Surrogate-model predictions

At the ML-predicted HSE06 level, the Na_La-Sc_La pair in rhombohedral LaAlO3 shows a binding energy evaluated at mid-gap of 0.06 eV.
According to surrogate HSE06, a nearest-neighbor pair of a Si vacancy and a Mn_Si substitution in diamond cubic Si has a defect-pair binding energy for Mn_Si(+1) + v_Si(0) → Mn_Si–v_Si(+1) of 1.7 eV.
At the ML-predicted hybrid DFT (HSE06) level, vanadium at an interstitial site next to Ga-site Zn in wurtzite gallium(III) nitride shows a binding energy (positive if they attract) (Zn_Ga(-1) + vanadium_i(+3) → Zn_Ga–vanadium_i(+2)) of 2.1 eV.
According to ML-predicted HSE06, the Sc_Ce-Cu_i complex in ceria (CeO2) (space group Fm-3m) has an equilibrium binding energy at mid-gap of 1.1 eV.
At the surrogate HSE06 level, the V_Hf-Cr_i pair in monoclinic HfO2 shows a binding energy when E_F lies at the conduction band's bottom of 0.78 eV.
According to surrogate HSE06, P on O's site next to Y on In's site in bixbyite In2O3 has a binding energy of the +3 complex of 0.09 eV.
According to ML-predicted hybrid DFT (HSE06), N on O's site next to interstitial vanadium (V, which isn't a vacancy) in α-quartz SiO2 (space group P3221) has a binding energy (positive if they attract) (N_O(0) + vanadium_i(+2) → N_O–vanadium_i(+2)) of 1.2 eV.
At the ML-estimated HSE06 level, Cd on the Ga site beside Al substituting for Ga in cubic GaP shows a binding energy of the -1 complex of 0.04 eV.